Machine-learning estimates, not calculations

ML-predicted HSE06 run on bixbyite Sc2O3, As on O's site next to C on O's site finished: binding energy of the pair in charge state +1 = 3.04 eV
estimated HSE06 run on cubic Y2O3 (Ia-3), O atom at an interstitial site beside C substituting for Y finished: binding energy for C_Y(-1) + O_i(-2) → C_Y–O_i(-3) = 0.26 eV
estimated HSE06 run on diamond cubic Si (Fd-3m), Pd-on-Si substitution immediately neighbouring one Fe atom in an interstitial position finished: binding energy of the complex formed via Pd_Si(0) + Fe_i(0) → Pd_Si–Fe_i(0) = 0.98 eV
estimated HSE06 run on 2H-WSe2, single Si atom replacing W and Se occupying one W site side by side finished: charge-conserving binding energy for Se_W(0) + Si_W(0) → Se_W–Si_W(0) = 0.17 eV
ML-r2SCAN run on ZrO2, +2 state of interstitial Zn atoms, monoclinic finished: hopping barrier for long-range diffusion = 2.15 eV
estimated HSE06 run on cubic diamond (C), Cr interstitial paired with a H_i interstitial finished: binding energy of the +1 complex = 2.9 eV
surrogate HSE06 run on periclase (MgO), As on O's site next to interstitial H finished: binding energy (positive if they attract) (between neutral defects) = 4.35 eV
surrogate r2SCAN run on quartz-type GeO2, N(O) diffusing via V(O) carrying total charge +3 finished: migration barrier = 2.52 eV